# Values estimated by a neural network for known or invented materials (not first-principles results)

ML-r2SCAN gives non-crystalline N₁₂Se₇₃O₁₅ (at.%, 1.966 g/cm3) (remark: a learned potential made the glass) a static k value of 9.4.

ML-r²SCAN+rVV10 predicts that tetragonal Cs₆KSrH₉ [P-42₁c] has a predicted electronic band gap of 2.89 eV.